tetragonal VSc10BaSe11S2 (P4mm) by ML-r2SCAN+rVV10 => transverse speed of sound 3.03 km s⁻¹
Ca2Pd2In3 (C2/m) by ML-DFT-r2SCAN => transverse speed of sound 2.11 km s⁻¹
monoclinic Ti5RbSe8 (C2/m) by ML-DFT-r2SCAN => transverse speed of sound 2.56 km s⁻¹
hexagonal PbCuPr (P63/mmc) by ML-DFT-r2SCAN => transverse speed of sound 2.14 km s⁻¹
C4H12F10N2Zr2 (P21/c) by ML-r2SCAN+rVV10 => transverse speed of sound 2.50 km s⁻¹
tetragonal ZnBi2Zr (I4/mmm) by ML-DFT-r2SCAN => transverse speed of sound 1.84 km s⁻¹
tetragonal Sn2Ga3MgCa2As2 (P-4m2) by ML-DFT-r2SCAN => transverse speed of sound 2.12 km s⁻¹
orthorhombic Sc3Sr4Ge (Pmm2) by ML-DFT-r2SCAN => transverse speed of sound 2.14 km s⁻¹
monoclinic MoNa5O5 (C2/m) by ML-r2SCAN+U => transverse speed of sound 3.39 km s⁻¹
MoNi5Cu2 (I4/mmm) by ML-DFT-r2SCAN => transverse speed of sound 3.02 km s⁻¹
tetragonal AuGa6Sb (P4/mmm) by ML-DFT-r2SCAN => transverse speed of sound 1.22 km s⁻¹
cubic Bi2Ba6O (Fm-3m) by ML-DFT-r2SCAN => transverse speed of sound 1.49 km s⁻¹